Estimates, from a fitted model

ML-estimated work function φ [electron volts]
Sn11P5 4.45
La0.5Ca0.5B6 2.79
LaNb2Se4 4.03
Os7Pd 5.16
C2/m MgSb2Te4 5.07
La0.38Ca0.62B6 2.68
vanadium digermanide 4.64
cubic BInP2 (F-43m) 4.84
trigonal ZrS0.27Se1.73 (P-3m1) 5.31
Hf0.28Zr0.72B2 4.18
P4132 In0.2Ga0.8 4.11
CaTi6 3.57
La0.9Pr0.1RuSi3 4.05
PdNiO2 5.28
La0.5B0.5O6.09 5.57
Ca0.4La0.6B6 2.71
Ir0.9Rh0.1 5.47
Mo0.95Rh0.05 4.57
Hf3Ga 4.04
B7Ru 5.25
Rb3Er3Bi2Se9 4.22
BiCuS2Te 5.17
LaNi6 3.99